Crystal, Space group, System, Functional, Result
BiC4EuK2O12, #19, temperature: 300, ML-r2SCAN meta-GGA, "isotopically pure average lattice thermal conductivity at 300 K (r2SCAN, BTE) 0.76 W/mK"
Mg2Cu3Ir2Rh3S10, C2/m, at 300 K, ML-r2SCAN+rVV10, monoisotopic lattice thermal conductivity 4.9 W/mK
MoNaO2, #2, temperature: 300, ML-r2SCAN meta-GGA, "isotopically pure average lattice thermal conductivity at 300 K (r2SCAN, BTE) 13.8 W/mK"
Na3PO4, C2/m, at 300 K, ML-r2SCAN meta-GGA, monoisotopic lattice thermal conductivity 1.42 W/mK